ML estimates for possibly hypothetical materials (not simulated directly)

| Crystal | Symmetry | Method | Remark | Result |
|---|---|---|---|---|
| orthorhombic Al3Dy2Si | #25 | ML-r2SCAN | - | elastic constant (C33) 161 GPa |
| monoclinic Mn5W | #12 | ML-r2SCAN | - | elastic constant (C44) 90.6 GPa |
| hexagonal Ag2AlGa6 | #187 | ML-r2SCAN | - | plasmonic quality −ε1/ε2 at 633 nm 2.24 |
| triclinic C18H28Cl4N4O10S2Zn | #2 | ML-r2SCAN+rVV10 | - | elastic constant (C33) 29 GPa |
| Zr24Ga7Ru4Au | R3m | ML-r2SCAN | - | widest phonon gap 1 cm-1 |
| orthorhombic S2Se4V2W | #26 | ML-r2SCAN+rVV10 | - | distance to the next conduction band 0.09 eV |
| orthorhombic Ir5RhZn6 | #65 | ML-r2SCAN | probably metallic, and in good metals electrons carry most of the heat | minimum lattice thermal conductivity 0.96 W/(m K) |
| Hf3Ge3Ga | Cmcm | ML-r2SCAN | - | permittivity at 633 nm (ε2) 23.2 |
| tetragonal In2S4Te | #87 | ML-r2SCAN | - | hole mass (in the ab plane) 1.40 m_e |
| YCu9Zn3 | C2/m | ML-r2SCAN | - | reflectance (650 nm) 79.2 % |
| triclinic CCd2MnO6 | #1 | ML-r2SCAN+U | - | elastic constant (C44) 38.1 GPa |
| orthorhombic F3OSb | #19 | ML-r2SCAN | - | strongest infrared line 705 cm-1 |
| KLaCd2S6 | P21/c | ML-r2SCAN with spin–orbit coupling | - | conduction spin splitting coefficient α 0.0000 eV Å |
| orthorhombic GeHf4O2 | #63 | ML-r2SCAN | - | permittivity at 633 nm (ε2) 19.4 |
| orthorhombic CuPt2Te4 | #65 | ML-r2SCAN | - | Young's modulus 74 GPa |
| rhombohedral BiGaS2 | #160 | ML-r2SCAN with spin–orbit coupling | - | conduction spin splitting coefficient α 1.2460 eV Å |
| monoclinic Ca4Ni2Sr3 | #12 | ML-r2SCAN | - | highest plasma frequency 2.53 eV |
| La0.87W0.13 metallic glass (density 2.416 g/cm³) | - | ML-r2SCAN with HSE06's shift | a learned potential made the glass; this method failed a lab check | refractive index at 633 nm 2.403 |
| orthorhombic Ga4Se7Sn | #31 | ML-r2SCAN | - | hole Frohlich coupling 2.26 |
| orthorhombic Ba4Fe6O13 | #38 | ML-r2SCAN | - | largest thickness coupling k2 1.47 % |
| NbRuPtGa | I-4m2 | ML-r2SCAN | - | absorption of a small sphere in water (700 to 1350 nm) 3.27 μm²/μm³ |
| monoclinic K2Li2O4Si | #12 | ML-r2SCAN with spin–orbit coupling | - | valence spin splitting 0.00 meV |
| orthorhombic O4SrY2 | #62 | ML-r2SCAN | - | bulk over shear modulus 1.77 |
| InxGa1−xSb (x = 0.4375)/InP1−xSbx (x = 0.5) interface on a (001) GaSb substrate | - | ML-HSE06 with spin–orbit coupling | - | estimated first layer's gap 0.332 eV |